Surrogate-model predictions

rhombohedral Sb(0001)/cubic LuS(100) was studied in ML-estimated r2SCAN+rVV10, where its W_sep equals 0.9 J/m2.
orthorhombic PtGe(001)/cubic NaBr(100) was studied in ML-estimated r2SCAN+rVV10 (remark: this method failed a lab check: work of separation), where its W_sep equals 0.3 J/m2.
Within ML-estimated r2SCAN+rVV10, P63/mmc TaS2(0001) on I-42d CuAlTe2(110) (remark: this method failed a lab check: work of separation) is found to have a W_sep of 0.2 J/m2.
Within ML-estimated r2SCAN+rVV10, Cmcm TiSi2(021) on Fd-3m LiGa(111) is found to have a W_sep of 1.5 J/m2.
Within ML-estimated r2SCAN+rVV10, Pnnm CuSe2(010) on Fm-3m ScS(100) is found to have a W_sep of 1.2 J/m2.
Within ML-estimated r2SCAN+rVV10, hexagonal Tm(0001)/orthorhombic NbB(111) is found to have a W_sep of 3.6 J/m2.
an Y(0001) coating on α-silicon nitride-type Si3N4(10−10) was studied in ML-estimated r2SCAN+rVV10 (remark: this method failed its lab check), where its W_sep equals 3.6 J/m2.
hexagonal MoP(0001)/rhombohedral Ge4As2Te7(0001) was studied in ML-estimated r2SCAN+rVV10 (remark: this method failed a lab check: work of separation), where its W_sep equals 2.2 J/m2.
Within ML-estimated r2SCAN+rVV10, cubic TiC(100)/proustite Ag3AsS3(11-20) (remark: this method failed a lab check: work of separation) is found to have a W_sep of 1 J/m2.
Within ML-estimated r2SCAN+rVV10, hexagonal Zn(10-10)/hexagonal ZrNi3(10-11) is found to have a W_sep of 3.7 J/m2.
tetragonal AgGaS2(101)/matlockite-type PbBrF(001) was studied in ML-estimated r2SCAN+rVV10, where its W_sep equals 0.2 J/m2.
Within ML-estimated r2SCAN+rVV10, cubic SrTiO3(100)/normal spinel MgIn2S4(100) is found to have a W_sep of 0.6 J/m2.